Output of a DFT surrogate for materials that may not exist (not calculations):

We ran ML-r²SCAN on the (101̄0) surface of BaPr₄Nb₂Ge₆ [R3̄] and found that its WF is 2.98 eV.
We ran ML-r²SCAN on the (001) surface of Ag₂UW₂O₁₀ [Pnma] (from the bulk band edges) and found that its ionization potential is 6.72 eV.
When amorphous Zr₀.₆₇Sr₀.₃₃O₁.₆₇ is calculated with ML-r²SCAN (remark: a learned potential made the glass), the εs is 18.9.
When the Feᵢ defect in InGa₇As₈ [F4̄3m] is calculated with an ML model of the study of a defect (r2SCAN, against HSE06's band edges) (remark: further charges may be stable), the defect formation energy for a midgap Fermi level, minimized over the allowed atomic chemical potentials is 2.21 eV.
When Ba₄PdAu₂ [C2/m] is calculated with ML-r²SCAN, the heat of formation is -0.61 eV atom⁻¹.
When the (101̄4) surface of Ca₄Sb₂O₉ [P3̄c1] is calculated with ML-r²SCAN, the γ_surf is 1.12 J m-2.
When P6₃/mmc Cr₂AlC(0001) on top of C2/c BVO₄(010) is calculated with ML-r2SCAN+rVV10 (remark: this method failed a lab check), the interfacial work of separation is 2.64 J m-2.
When V₂Cr₆Mn [C2/m] is calculated with ML-r²SCAN, the plasma energy ħω_p is 3.05 eV.
When a Mo₃Mn gate electrode on a-Al₂O₃, interfacial oxygen 4.5 nm⁻² is calculated with ML-r²SCAN (remark: a learned potential made the glass), the unrelaxed interfacial separation energy per unit area is 2.07 J m-2.
When ZrCo₃B₂ [R3̄m] is calculated with ML-r²SCAN, the plasma energy ħω_p is 3.80 eV.
We ran ML-HSE on the F_O defect in lithium niobite (LiNbO₂) (remark: further charges may be stable) and found that its charge-state transition level (0/1+) referenced to the VBM is 1.30 eV.
When CdZnSi₂As₄ [I4̄2m] is calculated with ML-r²SCAN, the electron effective mass is 0.104 m0.
When 6H-SiC(0001) with a V₅Si₃ overlayer is calculated with ML-r2SCAN with HSE06 band edges (remark: this method failed a lab check), the electron Schottky barrier is 1.00 eV.
When Ca₂CoPt₃Zn₄ [P4̄m2] is calculated with ML-r²SCAN, the bulk modulus is 101 GPa.
We ran ML-r2SCAN+rVV10 with HSE06 band edges on monolayer GeSe on As(01-12) (remark: this method failed a lab check) and found that its electron Schottky barrier is 1.17 eV.
When Cr₁₀N₉ [Amm2] is calculated with ML-r²SCAN, the shear modulus is 166 GPa.
When a Ga(010) coating on GaPO₄(011̄2) is calculated with ML-r2SCAN+rVV10 with HSE06 band edges, the electron Schottky barrier is 2.38 eV.
When the (113) surface of Pt₅In₄Al [P4/mmm] is calculated with ML-r²SCAN, the WF is 4.56 eV.
When amorphous Ga₀.₀₅Ge₀.₁₂Te₀.₂₉Se₀.₅₄ is calculated with an ML model of a learned potential, the dens. is 4.67 g/cm3.
We ran ML-r²SCAN on YS(VCd₃)₂ [P1] and found that its bulk modulus is 69 GPa.
When amorphous In₀.₄₂Sn₀.₃₄Zr₀.₂₄O₁.₇₉ is calculated with ML-r²SCAN (remark: a learned potential made the glass), the εs is 17.0.
We ran ML-r2SCAN with hybrid band edges on amorphous Ge0.6Hf0.4O1.71N0.19 on GaN (remark: a learned potential made the glass; this method failed a lab check) and found that its conduction band offset (CBO, the insulator relative to the semiconductor) is 1.36 eV.
We ran ML-HSE on H vacancy in BaB12H12 [C2/c] (remark: further charges may be stable) and found that its charge-state transition level (1-/0) referenced to the VBM is 5.16 eV.
When Pa2V2Ga2NiC3 [I4mm] is calculated with ML-r²SCAN, the bulk modulus is 169 GPa.
When LaScO3/PbHf0.5Ti0.5O3 on SrZr0.25Ti0.75O3(001) is calculated with an ML model of a dielectric-dependent hybrid with spin–orbit coupling (remark: this method failed a lab check), the VBO (first layer − the second layer) is -0.97 eV.
We ran ML-r2SCAN with HSE06 band edges on the F_O defect in Sr₄Sb₂O₇ [P2₁/c] (at the defect's most favorable μ limit) (remark: further charges may be stable) and found that its formation energy (EF = Eg/2) is 0.64 eV.
We ran ML-r2SCAN with HSE06 band edges on O vacancy in In(OH)3 [R-3] (remark: further charges may be stable) and found that its charge-state transition level (0/1+) referenced to the VBM is 2.88 eV.
We ran ML-r²SCAN on Rh3Ir2Pt3 [Immm] and found that its plasma energy ħω_p is 7.18 eV.
We ran ML-r²SCAN on the (012) surface of Nb₆Cr₅Mn [Immm] and found that its WF is 3.84 eV.
When the V_Au defect in KTlAu₄S₃ [P2/m] (at the defect's most favorable μ limit) is calculated with ML-r2SCAN with HSE06 band edges (remark: further charges may be stable), the formation energy (EF = Eg/2) is 0.32 eV.
We ran ML-r2SCAN+rVV10 on amorphous Zn₀.₃₈In₀.₃₂Mg₀.₃O₁.₁₆ (remark: a learned potential made the glass) and found that its ΔE_form is -1.97 eV atom⁻¹.
We ran ML-r2SCAN+rVV10 on SiSeS₄ [I4/mmm] and found that its electron effective mass is 0.77 m0.